Estimates, from a fitted model

Columns: ML-estimated highest optical mode frequency [cm⁻¹]; ML-estimated Young's modulus [gigapascals]; ML-estimated shear modulus [GPa]; ML-estimated coefficient of thermal expansion [ppm/K]
Al₂Cu₀.₈Ni₀.₂O₄ | 801 230 90 6.8
Br1 Cs1 F6 Mn1 | 631 20 7.7 31.4
Al1 C2 | 1518 190 75 8.6
HfTe4Si | 371 45 18 12.4
KNbGe3O9 | 988 90 35 6.1
Ba4 I8 O7 S1 | 980 25 10 28.2
Co1 F7 Fe1 K2 | 546 72 29 16.8
Mg3Cu6Si2Mo3O22 | 1060 100 38 7.0